A fitted model's guesses for real and hypothetical materials (not simulated directly).

When orthorhombic CaHf2Ni in Cmcm, #63 is calculated with ML-r²SCAN, the μ_0M_s is 0.030 T.
When monoclinic K2ScF5 in C2, #5 is calculated with ML-r2SCAN+U, the maximum phonon frequency is 593 1/cm.
We ran ML-r2SCAN+rVV10 shifted to the HSE06 gap on Na3TaTe3S in R3m and found that its Δn(589 nm) is 0.164.
We ran ML-r2SCAN+rVV10 shifted to the HSE06 gap on LiMg6ScO8 in Fm-3m and found that its predicted optical absorption onset relative to Eg is 0.109 eV.
We ran ML-r²SCAN on triclinic Ag2HgSiSe3S in P1, #1 and found that its highest piezoelectric d constant for shear deformation is 46 pC/N.
When orthorhombic LaW6Mo5 in Immm, #71 is calculated with ML-r²SCAN, the volume-normalised absorption cross-section of a small spherical particle in water over 700–1350 nm is 3.42 μm²/μm³.
We ran ML-r2SCAN+rVV10 on orthorhombic TiSiTe3Ir2Se3 in Pnma, #62 and found that its predicted band gap with SOC is 0.29 eV.
We ran ML-r²SCAN on tetragonal Mg3TaRu4 in I4/mmm, #139 and found that its volume-normalised absorption cross-section of a small spherical particle in water over 700–1350 nm is 6.90 μm²/μm³.
When tetragonal Er2Ra2GeO7 in P-42_1m, #113 (at a temperature of 300 K) is calculated with ML-r²SCAN, the median heat-carrier lifetime is 15.3 ps.
When tetragonal SrRhSiN in P4/nmm, #129 is calculated with ML-r²SCAN, the smallest principal value of unscreened ħω_p is 1.08 eV.
We ran ML-r²SCAN on hexagonal Cs3Y3CrS8 in P6_3mc, #186 and found that its imaginary part of the interband dielectric function at 5 eV is 4.89.
When a cubic PbS (100)/orthorhombic BiInO3 (110) stack, lattice match 2 is calculated with ML-r2SCAN+rVV10, the interfacial dipole shift is 0.30 eV.